ML-r2SCAN with HSE06 band edges predicts that the RhPb/Ge(110) contact (remark: this method failed a lab check) has an electron barrier height of 0.64 eV.